ML-r2SCAN with spin–orbit coupling gives SbLa$_2$F$_9$ (space group No. 9) a valence-band spin splitting of 1.53 meV.
ML-r2SCAN gives Pd6Ag5Y (space group Cmmm) an optical reflectivity R at 633 nm of 56.8 %.